1. SrIrZn$_2$Nb [P4/mmm]: ML-r²SCAN plasma frequency 3.18 eV
2. TiTa$_2$Al$_2$ [P4/mbm]: ML-r²SCAN plasma frequency 3.71 eV
3. Nb$_2$V$_2$Ag$_6$Mo [I4/mmm]: ML-r²SCAN plasma frequency 3.61 eV
4. Li$_3$RhO$_4$ [P2/c]: ML-r²SCAN plasma frequency 0.89 eV
5. Ta$_4$RhAs [I422]: ML-r²SCAN plasma frequency 2.65 eV
6. CaYIr$_6$B$_4$ [Pmmm]: ML-r²SCAN plasma frequency 3.77 eV
7. Ba$_3$Pd$_8$In [P$\bar{3}$1m]: ML-r²SCAN plasma frequency 2.48 eV
8. LaAgAl$_3$ [Cmcm]: ML-r²SCAN plasma frequency 3.92 eV